Surrogate-model predictions

compound	functional	remark	work of separation [J/m²]
tetragonal TaMoN(001)/TaN(10-11) [P-62m] junction	estimated r²SCAN+rVV10	-	2.44
Sn(100) on MgCO3(10−14) (calcite structure)	estimated r²SCAN+rVV10	this method failed a lab check: a work of adhesion's change between two substrates	0.33
hexagonal V$_2$AlC(10-10)/cubic NaBr(110) junction	estimated r²SCAN+rVV10	this method failed a lab check: work of separation	0.37
B-terminated TaB$_2$(0001) (aluminium diboride structure) with a Pt$_3$Sn(111) overlayer	estimated r²SCAN+rVV10	this method has passed no lab check, and failed one on pairs that react	2.67
Fm-3m Na2Se(110) on Pa-3 RuTe2(110)	estimated r²SCAN+rVV10	-	0.6
hexagonal CrSb(10-10)/cubic TiC(100) junction	estimated r²SCAN+rVV10	-	1.85
Pm-3m HfRu(111) on R-3m NaHoS2(0001)	estimated r²SCAN+rVV10	this method failed a lab check: work of separation	1.64
cubic NbC(100)/fcc Co(110) junction	estimated r²SCAN+rVV10	-	3.04